At the ML-DFT (r2SCAN) level, cubic IrPdCs2O6 (No. 218) shows a K0 of 50.6 GPa.
According to ML-r²SCAN+rVV10, a perovskite PrScO3(100)/B2 TiRe(110) junction (remark: this method failed a lab check) has an interface separation energy of 2.56 J/m^2.
At the ML model of the study of adsorption in HSE06+D4 (starting from r²SCAN+rVV10's structures) level, the (101) facet of tetragonal SnCdNaAgTe4 (No. 82) shows an energy change on oxygen adsorption using the HSE06 hybrid functional with Grimme's D4 dispersion of 1.61 eV.
According to ML-r²SCAN+U, a neutral chromium vacancy defect (Vac(Cr)) in monoclinic CrFe2O4 (No. 12) (Cr-rich limit) has a defect formation energy of 4.71 eV.
At the ML-DFT (r2SCAN) level, Sr6Pu3Mg2Al12Au29 (Pmma) shows a formation energy from the elements of -0.67 eV atom⁻¹.
At the ML-hybrid DFT (HSE06) level, monoclinic GaAcO3 (No. 11) shows an estimated band gap Eg of 4.64 eV.
At the ML-r²SCAN+rVV10 with HSE06 band edges level, bcc Ta(110) on a monoclinic SrNb2O6(101) substrate (remark: this method failed a lab check) shows a ΦBn of 0.31 eV.
At the ML-DFT (r2SCAN) level, hexagonal FeRuSi (No. 189) shows a formation energy from the elements of -0.36 eV atom⁻¹.
At the ML-DFT (r2SCAN) level, MgH2Se2O8 (P21/c) (remark: without LO-TO splitting) shows an ω_max(Γ) of 3346 1/cm.
At the ML-r²SCAN+rVV10 level, amorphous Si39Ti34B27 oxide (remark: a learned potential made the glass) shows an energy of formation of -2.94 eV atom⁻¹.
At the ML-r²SCAN+U level, monoclinic Cr3Sb2O8 (No. 14) (remark: without LO-TO splitting) shows an ω_max(Γ) of 775 1/cm.
At the ML-r²SCAN+rVV10 with HSE06 band edges level, an Ir(111)/Sr-terminated SrHfO3(101) stack shows a ΦBn of 3.07 eV.
According to ML-DFT (r2SCAN), the (011) facet of orthorhombic Co35Mg12Y8Ge5 (No. 38) has an electron work function of 3.65 eV.
According to ML-r²SCAN+D3, amorphous As38Sb4Se58 (remark: a learned potential made the glass) has a ΔEf of -0.04 eV atom⁻¹.
According to ML-DFT (r2SCAN), tetragonal Al2TaTi (No. 123) has an estimated band gap Eg of 0.00 eV.
At the ML-DFT (r2SCAN) level, Au3V on a-Al2O3 (remark: a learned potential made the glass) shows an ideal work of separation with unrelaxed surfaces of 0.85 J/m^2.
At the ML-DFT (r2SCAN) level, tetragonal V4CaCs2Se12 (No. 125) shows a mh* of 1.64 m_e.
According to ML-DFT (r2SCAN), triclinic Ca5SiO12P2 (No. 2) (remark: without LO-TO splitting) has an ω_max(Γ) of 1145 1/cm.
At the ML-DFT (r2SCAN) level, amorphous Ge31Sb6Se63 (remark: a learned potential made the glass) shows a static dielectric constant ε0 of 11.2.
According to ML-r²SCAN with HSE06 band edges, Sr vacancy in SrZr4(AsS4)6 (R-3) (in the growth that favours it most) (remark: further charges may be stable) has a formation energy (EF = Eg/2) of 0.74 eV.
According to ML-r²SCAN+U, the (110) surface of BaCa2NiBr8 (Cmmm) (from the bulk band edges) has an ionization potential (IP) of 7.16 eV.
At the ML-DFT (r2SCAN) level, hexagonal YEuSi4N7 (No. 186) shows a clamped-ion dielectric permittivity ε(∞) of 5.25.
According to ML-r²SCAN with HSE06 band edges, a native yttrium interstitial (Y(i)) in triclinic RhY11F36 (No. 1) (Δμ at the growth limit of lowest defect ΔHf) (remark: further charges may be stable) has a formation energy (EF = Eg/2) of 3.59 eV.
According to ML-r²SCAN with HSE06's shift, amorphous Ta67Mg5Se28 (remark: a learned potential made the glass; this method failed a lab check) has an estimated Tauc optical gap of 2.58 eV.
According to ML-DFT (r2SCAN), monoclinic Ga5InLa3Li4Si4Ge4 (No. 12) has a K0 of 64 GPa.
According to ML-DFT (r2SCAN), the (11-24) facet of hexagonal CdRbSb (No. 194) has a surface energy of 0.35 J/m^2.
According to ML-HSE06 + SOC, In0.0625Al0.9375As/Hg0.0625Zn0.9375S0.625Se0.25Te0.125 on Zn0.6875Cd0.3125S(001) (remark: this method failed a lab check) has a VBO (In0.0625Al0.9375As − Hg0.0625Zn0.9375S0.625Se0.25Te0.125) of 0.53 eV.
According to ML-DFT (r2SCAN), the (10-3) surface of CsNb3O8 (P21/c) (from the bulk band edges) has an ionization potential (IP) of 7.45 eV.
At the ML-DFT (r2SCAN) level, the (001) facet of monoclinic YNa3F6 (No. 14) shows an ionization potential (IP) of 7.85 eV.
At the ML-r²SCAN+rVV10 level, the (101) facet of orthorhombic ZnPr2 (No. 62) shows an electron work function of 3.06 eV.
At the ML-HSE06 + SOC level, Si0.375Ge0.53125Sn0.09375/SiGe (Ge content 68.75%), (001) orientation, at the in-plane lattice constant of Si (remark: this method failed a lab check) shows a VBO (Si0.375Ge0.53125Sn0.09375 − Si0.3125Ge0.6875) of 0.17 eV.
According to ML-DFT (r2SCAN), orthorhombic Ni2Mg5Ca (No. 71) has an unscreened plasma frequency of 5.17 eV.